Surrogate-model predictions

[ML-r²SCAN+rVV10] Ag(001) on WB(112) (α-MoB structure) (remark: this method has passed no lab check, and failed one on pairs that react): W_sep = 2.3 J/m2